Learned estimates of DFT results for real and hypothetical materials (not simulated directly):

Calculations on Ag2CuMnO4 [P312] with ML-HSE06 yield an electronic dielectric constant of 6.74.